Estimates from a network trained on simulations for known or invented materials (not simulated directly).

Compound; Theory; Remark; Electron barrier from the first layer into the second [eV]
GaAs0.8125Sb0.1875/GaAs on InP(001); ML-HSE06 + SOC; this method failed a lab check; 0.00
GaAs0.6875P0.3125/Al0.875Ga0.125As0.9375P0.0625 on Al0.5Ga0.5P(001); ML-HSE06 + SOC; this method failed a lab check; -0.46
Zn0.875Mg0.125Se/Al0.875Ga0.125As0.8125P0.1875 heterojunction on GaAs(001); ML-HSE06 + SOC; this method failed a lab check; 0.10
GaAs0.0625P0.9375/In0.75Al0.25As0.0625P0.9375 heterojunction on AlAs0.4375P0.5625(001); ML-HSE06 + SOC; this method failed a lab check; -0.03